# Properties predicted by machine learning (not first-principles results)

At the ML-r2SCAN+rVV10 with HSE06 band edges level, rhombohedral RbSmS2(10-14) with a hexagonal YB2(11-20) overlayer, coincidence cell 2 (remark: this method failed a lab check; 4f levels left out) shows an n-type barrier height of 0.52 eV. At the ML-HSE06 level, Ca2AlRhSe6 (C2/m, no. 12) shows an estimated VBM–CBM gap of 0.76 eV. According to ML-r2SCAN+rVV10, Pd and Ga on each other's sites in PdGa2Se4 (I4/m, no. 87) (charge: 0) has a site-exchange energy for two neighboring atoms of 1.70 eV. According to ML-r2SCAN+rVV10, amorphous Hf41Zr38La21 oxide (remark: a learned potential made the glass) has a mass per unit volume of 7.23 g cm⁻³. At the ML-r2SCAN+rVV10 level, CuIrS2 (R-3m, no. 166) (remark: without LO-TO splitting) shows an ω_max(Γ) of 467 1/cm. At the ML-r2SCANh level, ZnGeSiO5 (C2/c, no. 15) shows an ε_inf of 3.29. At the ML-r2SCAN+U level, Nd2NiO4 (P42/ncm, no. 138) (remark: 4f levels left out) shows an estimated VBM–CBM gap of 2.59 eV. According to ML-r2SCAN+rVV10, Ca7Ge4Pd4Au (R3m) has an intraband plasma frequency of 3.01 eV.